# Approximate values from a learned model for possibly hypothetical materials (not calculations)

ML-r2SCAN meta-GGA gives Ca2SnS2Se2 (C2/m) a mh* of 0.78 m_0.
ML-r2SCAN meta-GGA gives cubic Cs2N4SiW (F-43m) a mh* of 0.85 m_0.
ML-r2SCAN+U gives monoclinic Cr2GaMn3O18Sb3 (P2_1/m) a mh* of 6.4 m_0.
ML-r2SCAN meta-GGA gives monoclinic B2Ca3F18Sn3 (P2_1/c) a mh* of 7.4 m_0.
ML-r2SCAN+U+rVV10 predicts that triclinic BiCl12Cr2CsSr (P-1) has a mh* of 10.8 m_0.
ML-r2SCAN meta-GGA gives orthorhombic O5SrTb2Zn (Pnma) a mh* of 1.11 m_0.
ML-r2SCAN+rVV10 gives monoclinic Hg3I8Na2 (C2/m) a mh* of 1.63 m_0.
ML-r2SCAN meta-GGA predicts that monoclinic ErHO12P4 (P2_1/c) has a mh* of 22.5 m_0.
ML-r2SCAN+rVV10 predicts that KTlSrCl6 (P-31c) has a mh* of 13.0 m_0.
ML-r2SCAN meta-GGA predicts that orthorhombic Al4BaO8Pb (Pmn2_1) has a mh* of 6.4 m_0.
ML-r2SCAN meta-GGA gives tetragonal AsGdMgO (P4/nmm) a mh* of 0.53 m_0.
ML-r2SCAN+rVV10 gives monoclinic C10H18GeN2O8 (P2_1/c) a mh* of 12.3 m_0.
ML-r2SCAN+rVV10 gives Ge6H14ClSrN10S7 (P-1) a mh* of 9.5 m_0.
ML-r2SCAN meta-GGA gives monoclinic CeF5Rb (P2_1/c) a mh* of 14.0 m_0.
ML-r2SCAN+rVV10 gives triclinic As2BaSe6Te2 (P-1) a mh* of 0.70 m_0.
ML-r2SCAN meta-GGA gives orthorhombic NNaOSi (Pca2_1) a mh* of 3.12 m_0.
ML-r2SCAN meta-GGA predicts that tetragonal CaF2Gd2HgSe4 (P4/nmm) has a mh* of 0.62 m_0.
ML-r2SCAN+rVV10 predicts that monoclinic BeCl4KNa (P2_1/m) has a mh* of 2.06 m_0.
ML-r2SCAN+rVV10 predicts that monoclinic C11H11Br2N2Sb (P2_1/m) has a mh* of 3.5 m_0.
ML-r2SCAN meta-GGA predicts that tetragonal La2MgTe4 (I-42d) has a mh* of 0.65 m_0.
ML-r2SCAN meta-GGA predicts that monoclinic C2LaO6Rb (C2/c) has a mh* of 4.3 m_0.
ML-r2SCAN+rVV10 gives tetragonal Ge2PtSe4 (I-4) a mh* of 0.85 m_0.
ML-r2SCAN+rVV10 predicts that orthorhombic F15ITe2 (Aea2) has a mh* of 9.8 m_0.
ML-r2SCAN meta-GGA gives monoclinic P3RbSi2 (P2_1) a mh* of 1.23 m_0.
ML-r2SCAN+rVV10, without spin-orbit coupling, averaged at 300 K, over all directions gives monoclinic Ge3K6Si4Te15 (C2/m) a ⟨mh*⟩ of 1.88 m_0.
ML-r2SCAN+rVV10 gives Mn3BrCl5 (Cmmm) a mh* of 2.27 m_0.
ML-r2SCAN+U gives triclinic Ba7Mn5NiO24Ti3 (P1) a mh* of 7.0 m_0.
ML-r2SCAN+rVV10 gives tetragonal HgK2Se4Sn (I-4) a mh* of 0.92 m_0.
ML-r2SCAN+rVV10 gives triclinic B24Si5 (P1) a mh* of 0.88 m_0.
ML-r2SCAN+U predicts that Sr4LaSc3Cr4O16 (Pnna) has a mh* of 11.0 m_0.
ML-r2SCAN meta-GGA predicts that trigonal CaF6SnZn (P312) has a mh* of 1.33 m_0.
ML-r2SCAN+rVV10 gives monoclinic CdI4KRb (P2_1/m) a mh* of 1.06 m_0.